Machine-learning estimates, not calculations

Calculations on pyrite CuS2 (100) deposited on cubic SnTe (100) with ML-estimated r2SCAN+rVV10 (remark: this method failed a lab check: work of separation) yield a W_sep of 0.43 J/m2.

With ML-estimated r2SCAN+rVV10, we obtain for P213 RhSi(100) on I-42m V3S(100) a W_sep of 3.25 J/m2.

With ML-estimated r2SCAN+rVV10, we obtain for tetragonal NbTe4 (100) deposited on cubic NaBr (100) (remark: this method failed a lab check: work of separation) a W_sep of 0.19 J/m2.

With ML-estimated r2SCAN+rVV10, we obtain for hexagonal MnAs (10-10) deposited on cubic TiRu (110) a W_sep of 2.82 J/m2.

With ML-estimated r2SCAN+rVV10, we obtain for tetragonal Pt3Ge (101) deposited on tetragonal Mo5Ge3 (110) a W_sep of 3.84 J/m2.

Calculations on fcc Cu (111) deposited on tetragonal BaAu2O4 (110) with ML-estimated r2SCAN+rVV10 (remark: this method failed a lab check: work of separation) yield a W_sep of 1.99 J/m2.

Calculations on trigonal Ti3O (10-10) deposited on cubic Laves phase PrMg2 (111) with ML-estimated r2SCAN+rVV10 yield a W_sep of 2.32 J/m2.

Calculations on orthorhombic CuTe (001) deposited on fcc Cu (111) with ML-estimated r2SCAN+rVV10 yield a W_sep of 1.05 J/m2.

With ML-estimated r2SCAN+rVV10, we obtain for tetragonal NbTe4 (100) deposited on bct In (001) a W_sep of 0.69 J/m2.

With ML-estimated r2SCAN+rVV10, we obtain for Fm-3m LiCl(100) on P-6m2 InSe(0001) a W_sep of 0.23 J/m2.

With ML-estimated r2SCAN+rVV10, we obtain for Im-3m Nb(110) on Fm-3m Yb(100) a W_sep of 2.19 J/m2.

With ML-estimated r2SCAN+rVV10, we obtain for Fm-3m InTe(111) on P-3m1 Ba5Ta4O15(0001) (remark: this method failed a lab check: work of separation) a W_sep of 0.36 J/m2.

Calculations on face-centered cubic Pt (110) deposited on hexagonal LaCu2 (10-11) with ML-estimated r2SCAN+rVV10 yield a W_sep of 4.41 J/m2.

Calculations on cubic CoAl (100) deposited on B1 HoS (100) with ML-estimated r2SCAN+rVV10 yield a W_sep of 3.08 J/m2.

With ML-estimated r2SCAN+rVV10, we obtain for orthorhombic RuB2 (110) deposited on hexagonal Zr3Al3C5 (0001) a W_sep of 2.84 J/m2.

With ML-estimated r2SCAN+rVV10, we obtain for MgCu2-type HfMo2 (111) deposited on rhombohedral NiS (11-20) a W_sep of 4.11 J/m2.